Surrogate-model predictions for materials that may not exist (not first-principles results).

| formula | symmetry | method | G [GPa] |
|---|---|---|---|
| C4H4BrCl2O3K | P21/c | ML-r2SCAN+rVV10 | 7 |
| MnV9CuNi2C2 | P212121 | ML-r²SCAN | 107 |
| Ag4CaMg2 | I4/mmm | ML-r²SCAN | 23 |
| O16Zn2Zr7 | R-3 | ML-r²SCAN | 78 |
| AgLaS3Sr | Pnma | ML-r2SCAN+rVV10 | 28 |
| Cu2GeNi2 | P-3m1 | ML-r²SCAN | 53 |
| La2Zr2V8N5 | P4mm | ML-r²SCAN | 83 |
| Sr3Ti2VN6 | P4/nmm | ML-r²SCAN | 52 |
| Mg3RuSi2Sn4Ti2 | P1 | ML-r²SCAN | 46 |
| Ca2O6PbTi | P-3m1 | ML-r²SCAN | 61 |
| Pt5SeTi | P4/mmm | ML-r²SCAN | 53 |
| IrS | P312 | ML-r2SCAN+D4 | 73 |
| ScRh4ZnIn2 | P4/mmm | ML-r²SCAN | 79 |
| O5RhTiY | P21/c | ML-r2SCAN+rVV10 | 70 |
| Nb4S12Sr3Ta2 | Pbcm | ML-r²SCAN | 46 |
| Sr3GdAlO3 | R-3m | ML-r²SCAN | 43 |
| GaMg5Zr4 | C2/m | ML-r²SCAN | 35 |
| BaPt(AsO4)F | P212121 | ML-r²SCAN | 23 |
| B4EuRh6Y | Pmmm | ML-r²SCAN | 106 |
| InCTe | P-6m2 | ML-r2SCAN+rVV10 | 22 |
| Sc2ZrMn | P4/mmm | ML-r²SCAN | 36 |
| B4MnNi3Os3Ta | P42mc | ML-r²SCAN | 141 |
| Ag3F6La | P21/c | ML-r²SCAN | 8 |
| LaZn2Al3 | P6/mmm | ML-r²SCAN | 46 |